Output of a DFT surrogate (not first-principles results).

KTl7Pt4S8 in Pbam by ML-r2SCANh → E_form -0.57 eV/atom
CeV3Ga2Fe6Ni4 in P2/m by ML-r2SCAN → E_form -0.15 eV/atom
Ta3GeC in Cmcm by ML-r2SCAN+rVV10 → E_form -0.57 eV/atom
Ir5V in P4/mmm by ML-r2SCAN → E_form -0.29 eV/atom
Dy6Ir2Sn in Immm by ML-r2SCAN → E_form -0.76 eV/atom
Ag24Sb7PS32 in Cm by ML-r2SCANh → E_form -0.21 eV/atom
Li2ReSiO5 in P4/nmm by ML-r2SCAN+U → E_form -2.35 eV/atom
La3Pd8Ga3 in C2/m by ML-r2SCAN → E_form -0.84 eV/atom
La4O4(O2)3 in C2/m by ML-r2SCAN+rVV10 → E_form -2.67 eV/atom
Rb5LaBi4Te10 in C2/m by ML-r2SCAN+rVV10 → E_form -0.94 eV/atom
Lu2Pb3O7 in C2/m by ML-r2SCAN → E_form -2.20 eV/atom
BaLaAg10 in Pmmm by ML-r2SCAN → E_form -0.16 eV/atom
La2Ir2Sn in C2/c by ML-r2SCAN+rVV10 → E_form -0.85 eV/atom
Mg6AgIn in P-6m2 by ML-r2SCAN → E_form -0.10 eV/atom
La2Y3Cu20P10 in R-3m by ML-r2SCAN → E_form -0.60 eV/atom
CaNb10Se18 in Pc by ML-r2SCAN → E_form -1.10 eV/atom
BaCaSn3 in Cmce by ML-r2SCAN → E_form -0.66 eV/atom
Ca2InSbAs in P21/m by ML-r2SCAN+rVV10 → E_form -0.94 eV/atom
Y3RhGe3 in C2/m by ML-r2SCAN → E_form -1.02 eV/atom
KMgHo3TiSi2O12 in C2 by ML-r2SCAN → E_form -3.41 eV/atom
Zn2PbTiN4 in Pmn21 by ML-r2SCAN → E_form -0.38 eV/atom
Ca5La5Ge10Pd4 in P1 by ML-r2SCAN → E_form -0.91 eV/atom
Ba2Au3Sn in Pmm2 by ML-r2SCAN → E_form -0.78 eV/atom
Pr7Nb8VO32 in C2 by ML-r2SCAN → E_form -3.34 eV/atom